Estimates, from a fitted model

Columns: ML-estimated lattice parameter c [Å]; ML-estimated Knoop hardness [GPa]; ML-estimated total thermal conductivity [W/(cm K)]; ML-estimated atomic volume [Å^3]
hexagonal La$_{2}$Pb$_{2}$I (No. 187) = 9.76 1.8 0.064 33
rhombohedral Sb$_{2}$S$_{2.84}$Se$_{0.16}$ (No. 166) = 22.63 0.9 0.009 25
tetragonal NdZnTeO (No. 129) = 12.68 3.8 0.021 21
hexagonal Nd$_{3}$TeO$_{6}$Cl$_{3}$ (No. 176) = 6.39 3.4 0.016 16.5
trigonal Mg(BeSb)$_{2}$ (No. 164) = 6.20 2.5 0.058 19.8
hexagonal K$_{6}$CoS$_{4}$ (No. 186) = 8.63 1.0 0.014 29
BaLaCoSe4 (I4/mmm) = 11.16 2.3 0.009 27
GaI4 (I41/amd) = 12.40 0.61 0.008 43
tetragonal Zn$_{0.98}$Bi$_{0.02}$Ni$_{1.9}$As$_{2}$ (No. 139) = 10.17 3.8 0.23 14.9
rhombohedral CsGdSe$_{2}$ (No. 166) = 24.54 1.5 0.014 33
tetragonal Hf$_{3}$Pt$_{2}$ (No. 123) = 8.27 5.9 0.09 19.0
tetragonal BiRb (No. 123) = 7.57 0.55 0.028 43
tetragonal Li$_{3}$FeF$_{7}$ (No. 88) = 10.11 2.7 0.025 10.4
tetragonal Sr$_{2}$Fe$_{2}$Sb$_{2}$OF$_{2}$ (No. 139) = 17.25 3.6 0.018 18.9
hexagonal DyNaGe (No. 189) = 4.971 3.6 0.018 24
NiPt0.95As0.05F6 (R-3) = 15.52 4.1 0.034 12.0